{"compound": "Al1 Co1 Fe1 Nb1", "space_group": "F-43m", "method": "ML-DFT (r2SCAN)", "Drude plasma energy ħΩ_p [eV]": 3.41}
{"compound": "film of face-centered cubic Pd(110) on rhombohedral RbLuSe2(0001)", "method": "ML-r2SCAN+rVV10", "remark": "this method failed a lab check", "work of separation W_sep [J/m²]": 0.62}
{"compound": "Na1 Te1 Zn1", "space_group": "P4/nmm", "method": "ML-hybrid DFT (HSE06)", "estimated energy gap [eV]": 0.53}
{"compound": "LaScO3–Ca0.5Pb0.5Hf0.75Ti0.25O3 heterointerface (substrate: NdGaO3(001))", "method": "an ML model of a dielectric-dependent hybrid with spin–orbit coupling", "remark": "this method failed a lab check", "valence band lineup (LaScO3 measured from Ca0.5Pb0.5Hf0.75Ti0.25O3) [eV]": -1.19}
{"compound": "(001)-oriented Ca1 Ge1 P2 surface", "space_group": "I-42d", "method": "ML-DFT (r2SCAN)", "surface formation energy [J/m²]": 0.70}
{"compound": "K2IrS2BrF6", "space_group": "P-1", "method": "ML-r2SCAN+rVV10", "hole effective mass [mₑ]": 11.8}
{"compound": "Br1 I2 N3 Sr6", "space_group": "P-3m1", "method": "ML-DFT (r2SCAN)", "r2SCAN electronic dielectric constant": 4.79}
{"compound": "NaMg5InTe2P4", "space_group": "P21/c", "system": "at 300 K", "method": "ML-r2SCAN+rVV10", "κ_L (isotopically pure) [W/m-K]": 1.68}